Throughout this document, values are a machine-learned model's estimates of what the named functional would produce, not calculations or measurements. Some random noise has been added.

System: the first-neighbour pair formed by O substituting for C and the Ti_i defect in diamond; functional: surrogate HSE06; binding energy (drop in energy from two distant neutral defects to one neutral pair): 7.04 eV.
For one Pd atom in an interstitial position attached to a vacancy whose nearest neighbours include four Ga in Ge (Fd-3m) (remark: all defects neutral), surrogate HSE06 gives the binding energy of the added interstitial as about 3.00 eV.
In the surrogate r2SCAN description of an interface between Zn and Si(110) containing a substitutional Se atom (remark: an idealized interface), the interface segregation energy is about -2.44 eV.
For the segregation energy (dopant energy at the best interface site minus that inside the semiconductor) of one H atom in an interstitial position at the YSi (CrB type)/Ge(110) interface (remark: an idealized interface), surrogate r2SCAN yields -1.1 eV.
Method: surrogate r2SCAN+rVV10; property: relaxed separation work (lower of the values for leaving the impurity on the film or on the substrate); structure: the Sc(0001)-on-In2O3(110) (bixbyite structure) interface carrying an amount of C equivalent to 1/2 ML (remark: this method failed a lab check: a work of adhesion's change between two substrates); value: about 5.66 J/m².
Next is the interface between Ag(111) and delafossite-type PdCoO2(01-12) containing a sheet density of 2.3e14 Si atoms per cm² (remark: not checked against measurements), where surrogate r2SCAN puts the relaxed work of separation at 1.4 J/m2.
Note that the surrogate r2SCAN interface segregation energy (lowest-energy interface site minus semiconductor bulk site) for the Ni2Ga3 (relaxed from COD 7221118)/Ge(001) heterointerface hosting Au at an interstitial site (remark: an idealized interface) is -2.7 eV.
With surrogate r2SCAN, the interfacial segregation energy (energy at the preferred interface site, taking the semiconductor interior as zero) for the N_i defect at the Si(111) face beneath a layer of Pt2Ge (remark: an idealized interface) is about -1.01 eV.
Estimated defect-pair binding energy (all species neutral, positive for attraction) for the nearest-neighbour configuration of Pd substituting for Si and the Pd-on-Si substitution in SiGe, ordered as zinc blende (the real alloy is random) (surrogate HSE06): 0.8 eV.
Using surrogate r2SCAN, we find that the segregation energy per atom (most stable interface position minus a position inside the semiconductor) for the amorphous Hf0.7Al0.3O1.59N0.18/SiGe(001) interface with the Co_i defect (remark: an idealized interface; a learned potential made the glass) is -0.4 eV.
Modelling an interface holding 6.3e14 atoms/cm² of Al between Sr(001) and Ti-ended aluminium diboride-type TiB2(0001) (remark: not checked against measurements) with surrogate r2SCAN, one finds that the interfacial work of separation (both surfaces relaxed, impurity retained by the one that binds it more strongly) is 1.91 J/m2.
Surrogate HSE06 puts the binding energy for interstitial Ag and the Pd interstitial on neighbouring sites in Si (remark: all defects neutral) at about 0.9 eV.
The value we adopt for the surrogate HSE06 binding energy (neutral pair relative to its separate neutral parts, positive if bound) of a defect pair in SiGe, ordered as zinc blende (the real alloy is random) with one Zr atom in an interstitial position next to interstitial Sc is 1.6 eV.
If surrogate r2SCAN is used for the Ga-on-Si substitution in the interfacial region of Yb (fcc)/Si(001) (remark: an idealized interface), the resulting interfacial segregation energy is -0.93 eV.
